compound & symmetry & functional & distance to the next valence band [eV] \\
\hline
Cs4Ca3Cl10 & I4/mmm & ML-r2SCAN+rVV10 & 0.000 \\
Sr$_{3}$Hf$_{2}$V$_{2}$PbO$_{13}$ & P-1, #2 & ML-r2SCAN & 0.043 \\
Pr$_{2}$AgAlSe$_{5}$ & Cmc2$_{1}$, #36 & ML-r2SCAN+rVV10 & 0.029 \\
Ca$_{3}$(PO$_{4}$)$_{2}$ & C2/m, #12 & ML-r2SCAN & 0.058 \\
ordered CaSi$_{0.5}$Ge$_{0.5}$I$_{3}$Cl$_{2}$ & P$\bar{3}$1m & ML-r2SCAN+rVV10 & 0.636 \\
HfMo2O8 & P213 & ML-r2SCAN & 0.000 \\
CaAg2(TiO3)2 & P-3 & ML-r2SCAN+rVV10 & 0.006 \\
C18H12Br2O2 & P21 & ML-r2SCAN+rVV10 & 0.002 \\
NaCs(NO$_{3}$)$_{2}$ & P6$_{3}$/mcm, #193 & ML-r2SCAN & 0.002 \\
Ba3SeO2 & Immm & ML-r2SCAN+rVV10 & 0.029 \\
Sr$_{14}$Nb$_{6}$O$_{29}$ & P1, #1 & ML-r2SCAN & 0.003 \\
Sb$_{2}$H$_{6}$Cl$_{4}$STe & P2$_{1}$/c, #14 & ML-r2SCAN+rVV10 & 0.015 \\
Zn2Si2P3As & C2 & ML-r2SCAN+rVV10 & 0.098 \\
ZnSb$_{2}$F$_{12}$ & P-1, #2 & ML-r2SCAN+rVV10 & 0.002 \\
Li$_{2}$NiSiSe$_{4}$ & I-4, #82 & ML-r2SCAN & 0.233 \\
CaAg2(PbO3)2 & R-3 & ML-r2SCAN & 0.006 \\
La$_{2}$H$_{6}$Pt$_{2}$C$_{6}$BrO$_{13}$ & C2/c, #15 & ML-r2SCAN+rVV10 & 0.007 \\
ordered Rb$_{0.25}$Cs$_{0.75}$F & Cmmm, #65 & ML-r2SCAN & 0.001 \\
Rb2Na6Cd4Te4SO3 & C2/c & ML-r2SCAN+rVV10 & 0.003 \\
O$_{7}$H$_{11}$CuI$_{2}$N$_{2}$ & C2/m, #12 & ML-r2SCAN+rVV10 & 0.189 \\
Ca2MgSn3Te6 & C2/m & ML-r2SCAN+rVV10 & 0.933 \\
Na$_{4}$La$_{2}$SiWO$_{10}$ & P2$_{1}$/c, #14 & ML-r2SCAN & 0.001 \\
Cs$_{4}$Ag$_{6}$Po$_{3}$Te$_{2}$Rh & P1, #1 & ML-r2SCAN+rVV10 & 0.117 \\
PtYTaO6 & P42nm & ML-r2SCAN & 0.003 \\